A fitted model's guesses for real and hypothetical materials

With ML-r2SCAN with HSE06 band edges, we obtain for a strontium-on-potassium antisite defect in KPSr in P6_3/mmc (remark: further charges may be stable) a (+/0) CTL above the VBM of 1.7 eV.
With ML-r2SCAN+rVV10, we obtain for Ag4F36Hf7Pd7 in P2_1/c a m_h of 10 mₑ.